Rough figures, taken from calculations and perturbed at random

Q: What does approximate HSE06 give for the Ti interstitial in charge state +4 in Y2O3 (space group Ia-3) (bixbyite) (remark: r2SCAN's barrier changed by -0.51 eV from the smaller supercell to the larger, so it may not be converged in the cell's size)?
A: The migration barrier (in all three dimensions) is 1.91 eV.

Task: estimate the approximate HSE06 result for Li in interstitial configuration [+1] in ZrSiO4 (space group I41/amd) (zircon-type).
Answer: activation energy for migration (along [0 0 1]) 0.09 eV

Task: estimate the approximate HSE06 result for interstitial Mn in charge state +2 in rhombohedral LiTaO3 (unpaired electrons: 5).
Answer: migration barrier (in all three dimensions) 2.18 eV

Q: What does approximate HSE06 give for Co on interstitial sites carrying total charge +1 in SiC (space group F-43m) (3C, unpaired electrons: 2)?
A: The activation energy for migration (in all three dimensions) is 2.35 eV.